Crystal	Symmetry	Case	Theory	Remark	Result
Cs2S4Zn3	Ibam	potassium dopant on a zinc site	an ML model of the study of a defect (r2SCAN, against HSE06's band edges, with one trapped carrier's self-interaction removed)	further charges may be stable	E_form (mid-gap Fermi level, growth conditions favoring the defect) 0.78 eV
lanthanum scandium oxide La₃ScO₆	R3̄	-	ML-PBE0	-	high-frequency dielectric constant ε_∞ 3.77
cesium calcium chloride Cs₃Ca₂Cl₇	I4/mmm	-	ML-r2SCAN	-	bulk modulus B 22.5 GPa
amorphous La70Al30 oxide	-	-	ML-r2SCAN+rVV10	a learned potential made the glass	formation energy -3.58 eV per atom
ordered Hf₃Mg₁.₅Zn₀.₅	P4̄2₁m	-	ML-r2SCAN	-	plasma energy 2.21 eV
Ba3AgGa	Cmcm	-	ML-r2SCAN	-	bulk modulus B 17.3 GPa
calcium scandium arsenide CaScAs	P4/nmm	-	ML-r2SCAN+rVV10	-	formation energy per atom -1.11 eV per atom
Ca₄IrZn intermetallic	I422	(112) surface	ML-r2SCAN	-	E_vac − E_F 2.68 eV